Surrogate-model predictions

2H-molybdenum disulfide, pair made of a Ga atom occupying a Mo lattice site and a N atom occupying a S lattice site
functional: ML-estimated HSE
binding energy (positive if they attract) (Ga_Mo(-1) + N_S(0) → Ga_Mo–N_S(-1)): 0.21 eV

beta-Ga2O3 (space group C2/m), In on Ga's site next to interstitial K
functional: estimated HSE
binding energy (positive if they attract) (Fermi level at the host's own trapped hole's level): 0.06 eV

4H-silicon carbide (space group P63mc, #186), pair made of a Ga atom occupying a Si lattice site and an In atom occupying a Si lattice site
functional: ML-predicted HSE
binding energy (positive if they attract) (Fermi level at the conduction band's bottom): -0.53 eV

silicon, pair made of a H substitutional and the Li interstitial
functional: surrogate HSE
binding energy (positive if they attract) (H_Si(-1) + Li_i(+1) + 2 e⁻ → H_Si–Li_i(-2)): 0.57 eV

α-alumina (space group R-3c, #167), pair made of the Li interstitial and an O self-interstitial
functional: ML-HSE
binding energy (positive if they attract) (Li_i(+1) + O_i(+1) → Li_i–O_i(+2)): -0.16 eV

aluminum nitride, pair made of a S atom occupying a N lattice site and the Co interstitial
functional: ML-HSE
binding energy (positive if they attract) (S_N(+1) + Co_i(0) → S_N–Co_i(+1)): 0.19 eV

ferroelectric orthorhombic hafnium oxide, pair made of a Li atom occupying a Hf lattice site and an Y atom occupying a Hf lattice site
functional: ML-HSE
binding energy (positive if they attract) (Li_Hf(-1) + Y_Hf(-1) → Li_Hf–Y_Hf(-2)): 0.36 eV

CuAu-I ordered In0.5Ga0.5As (space group P-4m2, #115), pair made of a Si atom occupying a Ga lattice site and a W atom occupying an In lattice site, compositionally ordered alloy
functional: ML-HSE
binding energy (positive if they attract) (Fermi level at mid-gap): -0.24 eV